Surrogate-model predictions

* w-AlN, nearest-neighbor Si$_\text{N}$–Sn$_\text{Al}$ pair: estimated HSE E$_{b}$ (positive = bound) for p-type limit, E$_{F}$ = E$_{v}$ -0.92 eV